Predictions of a model fitted to DFT for known or invented materials (not calculations):

[ML-r²SCAN+rVV10] film of rhombohedral CaCN₂ (011̄2) on cubic MgAl₂O₄ (110) (remark: this method failed a lab check): ideal work of separation = 1.2 J/m2
[ML-r2SCAN meta-GGA] Ca₆In₄Re₄Ir₆Pt₅ (P4₂/mcm, no. 132): ΔEf = -0.5 eV atom⁻¹
[ML-r²SCAN+rVV10 with HSE06 band edges] Sr₂SnS₄ (Ama2, no. 40), Li_Sr center, in the growth that favours it most (remark: further charges may be stable): defect formation energy at mid-gap = 0.4 eV
[ML-r²SCAN with hybrid band edges] a-LaInO₃/GaN stack (remark: a learned potential made the glass; this method failed a lab check): electron tunneling barrier = -0.2 eV
[ML-r2SCAN meta-GGA] Ca₈GaAg₆Ge₅ (Fm3̄m, no. 225): predicted VBM–CBM gap = 0.0 eV
[ML-r²SCAN with hybrid band edges] a-Y₀.₇Ta₀.₃O₁.₈/GaN stack (remark: a learned potential made the glass; this method failed a lab check): electron tunneling barrier = 1.6 eV
[ML-r²SCAN with hybrid band edges] amorphous BSmO3 on InAs (remark: a learned potential made the glass; this method failed a lab check; 4f levels left out): electron tunneling barrier = 4.0 eV
[ML-r2SCAN meta-GGA] Ag₂HfGeO₅ (P4/nmm, no. 129): predicted VBM–CBM gap = 1.2 eV
[ML-HSE06 hybrid DFT] As2P6SeSO2 (P1): predicted VBM–CBM gap = 2.1 eV
[ML-HSE06 hybrid DFT] Ti₃SiGe₂ (P6/mmm, no. 191): predicted VBM–CBM gap = 0.0 eV
[ML-r2SCAN meta-GGA] crystalline Ir₃SnC₄ deposited on a-ZrO₂, interfacial oxygen 7 nm⁻² (remark: a learned potential made the glass; this method failed a lab check): effective work function (EWF) = 4.5 eV
[ML-r²SCAN with HSE06 band edges] ordered In₁.₅Al₀.₅O₃ (R3̄, no. 148), Neᵢ center, in the growth that favours it most (remark: further charges may be stable): defect formation energy at mid-gap = 2.1 eV